Estimated by a model fitted to DFT

We ran ML-predicted r2SCAN+rVV10 on LaSe(100) (Fm3̄m)/AlGaN₂(010) (Pmc2₁) [wurtzite (10-10)] (remark: this method failed a lab check: work of separation) and found that its separation work is 1.5 J m-2. We ran ML-predicted r2SCAN+rVV10 on YCo₅(0001) (P6/mmm)/Rh(100) (Fm3̄m) and found that its separation work is 4.5 J m-2. We ran ML-predicted r2SCAN+rVV10 on P-3m1 CaMg2Sb2(0001) on I4/mmm Sr3Ti2O7(001) and found that its separation work is 1.2 J m-2. When P63/mmc V2GaC(10-10) on Pm-3m Ti3InN(110) is calculated with ML-predicted r2SCAN+rVV10, the separation work is 3.6 J m-2. We ran ML-predicted r2SCAN+rVV10 on TiSb₂(110) (I4/mcm)/FeAl₃Si₂(100) (Pbcn) and found that its separation work is 2.2 J m-2. We ran ML-predicted r2SCAN+rVV10 on NbN(101̄0) (P6̄m2)/CuAu₃(111) (Pm3̄m) and found that its separation work is 1.3 J m-2. We ran ML-predicted r2SCAN+rVV10 on R-3m Y2C(10-14) on Pnma IrSi(011) and found that its separation work is 3.2 J m-2. When CuMnAs(100) (P4/nmm)/CaIr₂P₂(101̄0) (P3₂21) is calculated with ML-predicted r2SCAN+rVV10 (remark: this method failed a lab check: work of separation), the separation work is 1.9 J m-2. When YSi(010) (Cmcm)/WN(101̄0) (P6̄m2) is calculated with ML-predicted r2SCAN+rVV10, the separation work is 2.4 J m-2. When Cr₂AlC(101̄0) (P6₃/mmc)/InTe(100) (Fm3̄m) is calculated with ML-predicted r2SCAN+rVV10, the separation work is 1.1 J m-2. When Ru(101̄0) (P6₃/mmc)/BeSe(110) (F4̄3m) is calculated with ML-predicted r2SCAN+rVV10 (remark: this method failed a lab check: work of separation), the separation work is 1.8 J m-2. When Au(100) (Fm3̄m)/Tm₂O₃(110) (Ia3̄) is calculated with ML-predicted r2SCAN+rVV10 (remark: this method failed a lab check: work of separation), the separation work is 1.1 J m-2. When BAs(111)B (F4̄3m)/CaF₂(111) (Fm3̄m) is calculated with ML-predicted r2SCAN+rVV10, the separation work is 0.8 J m-2. We ran ML-predicted r2SCAN+rVV10 on RbTmO₂(0001) (R3̄m)/RbDyO₂(101̄4) (R3̄m) and found that its separation work is 0.3 J m-2. When W(111) (Im3̄m)/Cu₂HgSiSe₄(010) (Pmn2₁) is calculated with ML-predicted r2SCAN+rVV10 (remark: this method failed a lab check: work of separation), the separation work is 2.6 J m-2. When P-3m1 PdTe2(0001) on P4132 Nb3Al2C(110) is calculated with ML-predicted r2SCAN+rVV10, the separation work is 1.9 J m-2. When I4/mmm In(101) on Pnma K2SO4(100) is calculated with ML-predicted r2SCAN+rVV10 (remark: this method failed a lab check: work of separation), the separation work is 0.2 J m-2. We ran ML-predicted r2SCAN+rVV10 on La₂Hf₂O₇(110) (Fd3̄m)/Cu₂HgGeS₄(110) (I4̄2m) and found that its separation work is 0.7 J m-2. When Fm-3m ErSb(100) on Pm-3m LaCd(110) is calculated with ML-predicted r2SCAN+rVV10, the separation work is 1.4 J m-2. When Cs₂PbCl₆(111) (Fm3̄m)/GaSe(0001) (P6₃/mmc) is calculated with ML-predicted r2SCAN+rVV10, the separation work is 0.2 J m-2. We ran ML-predicted r2SCAN+rVV10 on I-42d AgInSe2(110) on Pnnm OsSb2(010) and found that its separation work is 1.1 J m-2. When TaSe₃(001) (P2₁/m)/Li₂Se(110) (Fm3̄m) is calculated with ML-predicted r2SCAN+rVV10 (remark: this method failed a lab check: work of separation), the separation work is 0.3 J m-2. When MoO₂(010) (P2₁/c)/NbP(001) (I4₁md) is calculated with ML-predicted r2SCAN+rVV10, the separation work is 3.1 J m-2. When P63/mmc NiSb(10-10) on Pmc21 AlGaN2(010) [wurtzite (10-10)] is calculated with ML-predicted r2SCAN+rVV10 (remark: this method failed a lab check: work of separation), the separation work is 1.2 J m-2.